| compound | symmetry | functional | result |
|---|---|---|---|
| InS | I4/mcm | ML-r2SCAN | electronic contribution to the dielectric constant from r2SCAN 9 |
| Ba2SrAl2As4 | C2/m | ML-HSE06 | optical permittivity ε_opt 9 |
| Ba₁₁As₄Se₅ | C2 | ML-HSE06 | optical permittivity ε_opt 6.4 |
| MgNbF₆ | C2/m | ML-HSE06 | optical permittivity ε_opt 2.0 |
| Cs₂MgGeTe₄ | Fddd | ML-r2SCAN+rVV10 and HSE06 | optical permittivity ε_opt 4.9 |
| BaAgSeH | P4/nmm | ML-r2SCAN | optical permittivity ε_opt 6.3 |
| Cs₆TlGaSb₄ | P1 | ML-r2SCAN | electronic contribution to the dielectric constant from r2SCAN 6.3 |
| Cs₃In₂P₃ | P2₁/m | ML-r2SCAN | electronic contribution to the dielectric constant from r2SCAN 6.4 |
| BaZnOSe | P63mc | ML-HSE06 | optical permittivity ε_opt 4.7 |
| Ni₂HfO₄ | Pnma | ML-HSE06 | optical permittivity ε_opt 4.6 |
| CaLuCuSe₂S | P1̄ | ML-r2SCAN | optical permittivity ε_opt 7.0 |
| Cs3SiSe3 | C2/m | ML-HSE06 | optical permittivity ε_opt 3.9 |
| SrV₂O₄ | Pbcm | ML-HSE06 | optical permittivity ε_opt 4.7 |
| BiNiCrO₅ | Ibca | ML-r2SCAN+U and HSE06 | optical permittivity ε_opt 5.8 |
| Y₃Ga₅TaO₁₄ | C2 | ML-r2SCAN and HSE06 | optical permittivity ε_opt 3.9 |
| Bi₂Zn₃O₆ | C2/m | ML-r2SCAN | electronic contribution to the dielectric constant from r2SCAN 4.9 |
| LuAu₃O₆ | C2/m | ML-r2SCAN | optical permittivity ε_opt 6.4 |
| CdGa₂Te₄ | I4̄ | ML-r2SCAN | electronic contribution to the dielectric constant from r2SCAN 9 |
| Ba₂TeAs₂ | P2₁/c | ML-r2SCAN | electronic contribution to the dielectric constant from r2SCAN 9 |
| Sr₂CoO₃Cl | P2₁/m | ML-HSE06 | optical permittivity ε_opt 4.2 |
| Cs₂NaInBr₆ | Fm3̄m | ML-r2SCAN and r2SCAN+rVV10 | optical permittivity ε_opt 3.2 |
| Rb₃TaO₄(OH)₂·2H₂O | P2₁/c | ML-HSE06 | optical permittivity ε_opt 2.5 |
| Sc₆WO₁₂ | R3̄ | ML-r2SCAN | electronic contribution to the dielectric constant from r2SCAN 4.8 |
| BaAg₆F₈ | R3̄ | ML-HSE06 | optical permittivity ε_opt 3.1 |